{"formula": "trigonal magnesium bromide(10-11) surface", "sg": "P-3m1", "xc": "ML-r²SCAN+rVV10", "IP [eV]": 7.52}
{"formula": "Ba4Cu2Mo4O19", "sg": "P-1", "xc": "ML-r²SCANh", "predicted VBM–CBM gap [eV]": 2.05}
{"formula": "orthorhombic Ga₂MgO₆Si", "sg": "Aem2", "xc": "ML-HSE06 hybrid DFT", "static dielectric constant κ": 7.7}
{"formula": "I4/m Ta4N5(100) on R-3c RhF3(0001)", "xc": "ML-r²SCAN+rVV10", "remark": "this method failed a lab check", "work per unit area to separate the interface into two free surfaces [J/m2]": 4.30}
{"formula": "LaAl₀.₅Y₀.₅O₃/Na₀.₅Ag₀.₅SbO₃ interface on a (001) Ba₀.₅Pb₀.₅GeO₃ substrate", "xc": "an ML model of a dielectric-dependent hybrid+SOC", "remark": "this method failed a lab check", "band offset VBM(LaAl₀.₅Y₀.₅O₃) − VBM(Na₀.₅Ag₀.₅SbO₃) [eV]": -0.65}
{"formula": "Na2Ag2CaCl6", "sg": "C2/m", "xc": "ML-r²SCAN+rVV10", "hole effective mass m_h* [m_0]": 2.50}
{"formula": "rhombohedral C₂O₁₃", "sg": "R-3m", "case": "O–C exchange defect, charge: 0", "xc": "ML-r2SCAN meta-GGA", "energy cost of swapping two nearby atoms [eV]": 3.01}
{"formula": "Sr6ZrO8", "sg": "Imm2", "case": "Nb on Zr's site", "xc": "ML-HSE06 hybrid DFT", "remark": "further charges may be stable", "(+1/0) CTL above the VBM [eV]": 4.07}
{"formula": "cubic LiF(100)/trigonal Sm₂O₂S(0001) interface", "xc": "ML-r²SCAN+rVV10 with HSE06 band edges", "remark": "4f levels left out", "band offset VBM(LiF) − VBM(Sm₂O₂S) [eV]": -3.99}
{"formula": "orthorhombic Pt₂SbSn", "sg": "Pmmn", "xc": "ML-r2SCAN meta-GGA", "unscreened plasma frequency ω_p from the r²SCAN functional [eV]": 6.13}
{"formula": "a-Al₀.₉Mg₀.₁O₁.₀₅N₀.₂₆ on a 4H-SiC substrate", "xc": "ML-r²SCAN with hybrid band edges", "remark": "a learned potential made the glass; this method failed a lab check", "electron injection barrier [eV]": 0.61}
{"formula": "glassy Zn₀.₅₉La₀.₃₂Ta₀.₀₉O₁.₂₉₅", "xc": "ML-r²SCAN+rVV10", "remark": "a learned potential made the glass", "per-atom formation energy [eV atom⁻¹]": -2.51}
{"formula": "tetragonal AuGeSr₂", "sg": "P4/mmm", "xc": "ML-r2SCAN meta-GGA", "plasma frequency ω_p [eV]": 4.57}
{"formula": "tetragonal Ba₃In₂O₆(001)/cubic SrZrO₃(100) interface", "xc": "ML-r²SCAN+rVV10 with HSE06 band edges", "band offset VBM(Ba₃In₂O₆) − VBM(SrZrO₃) [eV]": 0.27}
{"formula": "monoclinic K₂MgS₆Zr₂", "sg": "C2/m", "xc": "ML-HSE06 hybrid DFT", "predicted VBM–CBM gap [eV]": 2.57}
{"formula": "monoclinic S₁₁Tl₄V₂", "sg": "C2", "xc": "ML-r2SCAN meta-GGA", "predicted VBM–CBM gap [eV]": 1.17}
{"formula": "glassy Al₀.₆₇Si₀.₂₅Ti₀.₀₈O₁.₆₆₅", "xc": "ML-HSE06 hybrid DFT", "remark": "a learned potential made the glass", "predicted band gap including tail states [eV]": 4.55}
{"formula": "glassy TiLaOxNy (Ti:La = 68:32, O:N = 92:8)", "xc": "an ML model of a learned potential", "density [g cm⁻³]": 5.09}
{"formula": "tetragonal FeNi₆Ti", "sg": "P4/mmm", "xc": "ML-r2SCAN meta-GGA", "electrical resistivity at 300 K [micro-ohm cm]": 13.7}
{"formula": "a-Hf₀.₈Sm₀.₂O₁.₉ on a 4H-SiC substrate", "xc": "ML-r²SCAN with hybrid band edges", "remark": "a learned potential made the glass; this method failed a lab check; 4f levels left out", "electron injection barrier [eV]": 0.71}
{"formula": "YIr₂ on a Si(110) substrate, with Be segregation", "xc": "ML-r²SCAN with HSE06 band edges", "remark": "this method failed a lab check", "n-SBH [eV]": 0.58}
{"formula": "rhombohedral Cu₃PSc₄Se₆", "sg": "R3", "xc": "ML-HSE06 hybrid DFT", "predicted VBM–CBM gap [eV]": 1.40}
{"formula": "Ag3TaSe2S2", "sg": "Cmm2", "xc": "ML-r²SCAN+rVV10", "bulk modulus B [GPa]": 24.0}
{"formula": "triclinic GaTe₃", "sg": "P1", "xc": "ML-r2SCAN meta-GGA", "predicted VBM–CBM gap [eV]": 0.72}